# Values estimated by a neural network for possibly hypothetical materials

When SnSb6As2Pt9Rh2 in P-6m2 is calculated with ML-r²SCAN, the formation enthalpy is -0.39 eV atom⁻¹.
When monoclinic Ag3CCoO7Si in P21 is calculated with ML-r2SCAN+U, the formation enthalpy is -1.36 eV atom⁻¹.
When trigonal AlHfMnO5Ti2 in P31m is calculated with ML-r2SCAN+U, the formation enthalpy is -2.77 eV atom⁻¹.
We ran ML-r2SCAN+rVV10 on monoclinic Ba2Co4Nd2O11 in P2/m and found that its formation enthalpy is -2.34 eV atom⁻¹.
We ran ML-r²SCAN on tetragonal Be4Ti in I4/mmm and found that its formation enthalpy is -0.11 eV atom⁻¹.
We ran ML-r2SCAN+rVV10 on monoclinic Na3OSb in Cm and found that its formation enthalpy is -1.07 eV atom⁻¹.
We ran ML-r²SCAN on Mg3Rh2Ag2 in Cmmm and found that its formation enthalpy is -0.31 eV atom⁻¹.
When monoclinic Cr3MnNb2 in C2/m is calculated with ML-r²SCAN, the formation enthalpy is 0.13 eV atom⁻¹.
We ran ML-r²SCAN on triclinic Cu2F11Pb13Zr13 in P1 and found that its formation enthalpy is -1.47 eV atom⁻¹.
When triclinic Ag6Br26Ir3Sb2 in P1 is calculated with ML-r2SCAN+rVV10, the formation enthalpy is -0.43 eV atom⁻¹.
We ran ML-r²SCAN on orthorhombic Al6Ba10Cu6In2Zr3 in I222 and found that its formation enthalpy is -0.22 eV atom⁻¹.
When ZrMoGa4 in C2/m is calculated with ML-r²SCAN, the formation enthalpy is -0.33 eV atom⁻¹.
We ran ML-HSE on orthorhombic AuSi3Th2 in Imm2 and found that its formation enthalpy is -0.77 eV atom⁻¹.
When monoclinic Ag3Au3S10Ta in P21 is calculated with ML-r2SCAN+rVV10, the formation enthalpy is -0.21 eV atom⁻¹.
We ran ML-r²SCAN on rhombohedral PdPt3Ta2Te in R-3m and found that its formation enthalpy is -0.51 eV atom⁻¹.
When tetragonal Ga2IrSc3 in P4/mmm is calculated with ML-r²SCAN, the formation enthalpy is -0.81 eV atom⁻¹.